Surrogate-model predictions for possibly hypothetical materials

We ran ML-DFT-HSE06 on orthorhombic As₂O₆S (space group P2₁2₁2, orthorhombic) and found that its electronic polarisability is 12.4 Å³ per formula unit.
We ran ML-DFT-r2SCAN on cubic Mg₂O₄Sn (space group Fd3̄m, cubic) and found that its electronic polarisability is 8.6 Å³ per formula unit.
When rhombohedral CaO₃Pb (space group R3c, rhombohedral) is calculated with ML-DFT-HSE06, the electronic polarisability is 9.4 Å³ per formula unit.
When monoclinic Ca₂Mn₃O₈ (space group C2/m, monoclinic) is calculated with ML-r2SCAN+U and HSE06, the electronic polarisability is 19.8 Å³ per formula unit.